Within ML-PBEsol + SOC, tetragonal Pd₂ZnIn (P4/mmm) is found to have a phonon-limited resistivity at 300 K of 9.5 μΩ cm.

Within an ML model of a dielectric-dependent hybrid + SOC, the β-Al₁.₂₅In₀.₂₅Ga₀.₅O₃/β-Ga₁.₂₅Al₀.₇₅O₃ heterojunction, pseudomorphic on β-Ga₂O₃(001) (remark: this method failed a lab check) is found to have an electron barrier from the first layer into the second of -0.03 eV.

the SrTiO₃/Ca₀.₅Sr₀.₅TiO₃ heterojunction, pseudomorphic on KTa₀.₂₅Nb₀.₇₅O₃(001) was studied in an ML model of a dielectric-dependent hybrid + SOC (remark: this method failed a lab check), where its electron barrier from the first layer into the second equals 0.06 eV.

Within ML-r²SCAN, V6Mo5Fe (P-6m2) is found to have a plasma frequency of 4.71 eV.

amorphous Si₀.₄₂Sr₀.₃₉La₀.₁₉O₁.₀₄₆N₀.₃₁₃ was studied in ML-r²SCAN (remark: a learned potential made the glass), where its formation energy equals -2.78 eV/atom.

Within ML-r²SCAN, ScHfRuRh (P21/c) is found to have a shear modulus of 81 GPa.

ScInSbRuO6 (P41) was studied in ML-r2SCAN+rVV10, where its mean electron effective mass equals 5.8 m_e.

Within ML-HSE06 + SOC, In0.5625Ga0.4375As0.875P0.125/In0.3125Al0.1875Ga0.5As on InP(110) (remark: this method failed a lab check) is found to have an electron barrier from the first layer into the second of 0.15 eV.